Tm3Sc2BS9 (R3)
functional: ML-r2SCAN meta-GGA
energy of zero-point lattice vibrations: 42 meV atom⁻¹

Y4RhO7 (C2/m)
functional: ML-r2SCAN meta-GGA
energy of zero-point lattice vibrations: 59 meV atom⁻¹

ordered BaTe0.25Se0.75 (P2/c)
functional: ML-r2SCAN+rVV10
energy of zero-point lattice vibrations: 17 meV atom⁻¹

Gd2TiO4Te (Pbcm)
functional: ML-r2SCAN meta-GGA
energy of zero-point lattice vibrations: 54 meV atom⁻¹

HfSnO4 (P2)
functional: ML-r2SCAN meta-GGA
energy of zero-point lattice vibrations: 68 meV atom⁻¹

Co2GaGe (Fm-3m)
functional: ML-r2SCAN meta-GGA
energy of zero-point lattice vibrations: 34 meV atom⁻¹

Y5InTe8 (I-4)
functional: ML-r2SCAN meta-GGA
energy of zero-point lattice vibrations: 19 meV atom⁻¹

KTlI2F8 (Immm)
functional: ML-r2SCAN meta-GGA
energy of zero-point lattice vibrations: 37 meV atom⁻¹

Cs2Rb2BeAs2 (R-3m)
functional: ML-r2SCAN meta-GGA
energy of zero-point lattice vibrations: 23 meV atom⁻¹

Li2NdSnSF7 (P21)
functional: ML-r2SCAN meta-GGA
energy of zero-point lattice vibrations: 51 meV atom⁻¹

Ra3Sr9Al4O16F4 (P422)
functional: ML-r2SCAN meta-GGA
energy of zero-point lattice vibrations: 54 meV atom⁻¹

RaCrP2O7 (P-1)
functional: ML-r2SCAN+U
energy of zero-point lattice vibrations: 87 meV atom⁻¹

Y3Ge2PRu6 (Fm-3m)
functional: ML-r2SCAN meta-GGA
energy of zero-point lattice vibrations: 32 meV atom⁻¹

Hf6O (P-31m)
functional: ML-r2SCAN meta-GGA
energy of zero-point lattice vibrations: 30 meV atom⁻¹

RaCaF2 (R-3m)
functional: ML-r2SCAN meta-GGA
energy of zero-point lattice vibrations: 30 meV atom⁻¹

AgRuHgGeS4 (I-4)
functional: ML-r2SCAN meta-GGA
energy of zero-point lattice vibrations: 36 meV atom⁻¹

SrCaCuGe3 (Fmmm)
functional: ML-r2SCAN meta-GGA
energy of zero-point lattice vibrations: 27 meV atom⁻¹

InGePaO6 (P42nm)
functional: ML-r2SCAN meta-GGA
energy of zero-point lattice vibrations: 65 meV atom⁻¹

Ca3Mn5Zn4S6O6 (P-1)
functional: ML-r2SCAN+U
energy of zero-point lattice vibrations: 45 meV atom⁻¹

YPt2Si2 (I4/mmm)
functional: ML-r2SCAN meta-GGA
energy of zero-point lattice vibrations: 36 meV atom⁻¹

IrSe6Cl3 (R-3c)
functional: ML-r2SCAN+rVV10
energy of zero-point lattice vibrations: 30 meV atom⁻¹

ScCu2In (Fm-3m)
functional: ML-r2SCAN meta-GGA
energy of zero-point lattice vibrations: 27 meV atom⁻¹

K2PbO3 (Pnma)
functional: ML-r2SCAN meta-GGA
energy of zero-point lattice vibrations: 43 meV atom⁻¹

Bi2Te3 (P-1)
functional: ML-r2SCAN+rVV10
energy of zero-point lattice vibrations: 14 meV atom⁻¹

LaAuN (P4/nmm)
functional: ML-r2SCAN meta-GGA
energy of zero-point lattice vibrations: 35 meV atom⁻¹

KLaCdTe3 (Cmcm)
functional: ML-r2SCAN+rVV10
energy of zero-point lattice vibrations: 17 meV atom⁻¹

AuGe2V3O9 (Fdd2)
functional: ML-r2SCAN+U
energy of zero-point lattice vibrations: 71 meV atom⁻¹

MnGa2FePd2Rh2 (I-4m2)
functional: ML-r2SCAN meta-GGA
energy of zero-point lattice vibrations: 30 meV atom⁻¹

Cs2LiNbSe4 (P-1)
functional: ML-r2SCAN+rVV10
energy of zero-point lattice vibrations: 25 meV atom⁻¹

In2CF2 (R-3m)
functional: ML-r2SCAN+rVV10
energy of zero-point lattice vibrations: 49 meV atom⁻¹

CuNi4O5 (C2/m)
functional: ML-r2SCAN+U
energy of zero-point lattice vibrations: 59 meV atom⁻¹

AgBS2 (I-42d)
functional: ML-r2SCAN meta-GGA
energy of zero-point lattice vibrations: 57 meV atom⁻¹